tetragonal SrHf₂In₅Ga₂ intermetallic (I4/mmm) | ML-r2SCAN | estimated band gap: 0.00 eV